LaO<sub>6</sub>ScTe [#149] was studied in ML-r2SCAN+U, where its K/μ equals 2.4. Within ML-DFT-r2SCAN, AuGe<sub>2</sub>Pd<sub>6</sub> [#189] is found to have a K/μ of 4.7.